Calculated results with some random noise added

{"compound": "alpha-Al2O3", "space_group": "R-3c", "system": "substitutional carbon on the oxygen site paired with interstitial hydrogen", "method": "approximate HSE06", "remark": "the host may rearrange around C_O–H_i(-3)", "(-/3-) CTL above the VBM [eV]": 8.12}
{"compound": "monoclinic HfO2", "space_group": "P21/c", "system": "hafnium vacancy paired with the oxygen vacancy", "method": "approximate HSE06", "remark": "the host may rearrange around v_Hf–v_O(+2); a lower state of v_Hf–v_O(+2) may be missing; the host may rearrange around v_Hf–v_O(+1)", "(2+/+) CTL above the VBM [eV]": 0.78}